Rough figures, taken from calculations and perturbed at random

hexagonal La2O3 [P-3m1], vacancy of O next to a vacancy of O; approximate HSE06; ε(+3/+2) − Ev 3.78 eV
boron nitride [No. 216], magnesium–vacancy defect pair (Mg(B)–V(N)); approximate HSE06; ε(0/-1) − Ev 4.19 eV
4H-carborundum, fluorine–gallium defect pair (F(C)–Ga(Si)); approximate HSE06; ε(+2/0) − Ev 1.98 eV
β-trisilicon tetranitride [No. 176], silicon–vacancy defect pair (Si(N)–V(N)); approximate HSE06; ε(0/-2) − Ev 3.53 eV
wurtzite aluminium nitride, germanium–hafnium defect pair (Ge(Al)–Hf(Al)); approximate HSE06; ε(-1/-2) − Ev 5.38 eV
2H-tungsten(IV) sulfide [No. 194], vacancy on the tungsten sublattice; approximate HSE06; ε(0/-1) − Ev 0.5 eV
bixbyite diindium trioxide [No. 206], fluorine–fluorine defect pair (F(i)–F(i)); approximate HSE06 (remark: F_i–F_i can rearrange into a lower defect); ε(-1/-2) − Ev 1.6 eV
beta-Ga2O3 [C2/m], S on O's site; approximate HSE06; ε(+2/0) − Ev 1.02 eV
indium gallium zinc oxide [No. 10], tin–zinc defect pair (Sn(Ga)–Zn(Ga)), an ordered alloy; approximate HSE06; ε(+1/0) − Ev 0.35 eV
HfSiO4 [I41/amd], Ti on Hf's site next to a vacancy of Hf; approximate HSE06 (remark: the host may rearrange around Ti_Hf–v_Hf(+1)); ε(+1/0) − Ev 1.03 eV
α-quartz silicon(IV) oxide [No. 154], boron–potassium defect pair (B(Si)–K(i)); approximate HSE06 (remark: the host may rearrange around B_Si–K_i(-2); some electrons of B_Si–K_i(-2) may be the host's own); ε(0/-2) − Ev 7.66 eV
α-aluminum(III) oxide [No. 167], calcium–hafnium defect pair (Ca(Al)–Hf(Al)); approximate HSE06; ε(+2/+1) − Ev 0.09 eV
diamond-cubic germanium, boron-vacancy complex (B(Ge)–V(Ge)); approximate HSE06; ε(-2/-3) − Ev 0.5 eV
m-zirconium(IV) oxide, oxygen–oxygen defect pair (O(i)–O(i)); approximate HSE06; ε(-2/-4) − Ev 2.44 eV
alpha-quartz germanium(IV) oxide [No. 152], fluorine–fluorine defect pair (F(O)–F(O)); approximate HSE06; ε(0/-2) − Ev 5.24 eV
zinc-blende boron monoarsenide, silicon–silicon defect pair (Si(B)–Si(B)); approximate HSE06; ε(+2/+1) − Ev 1.85 eV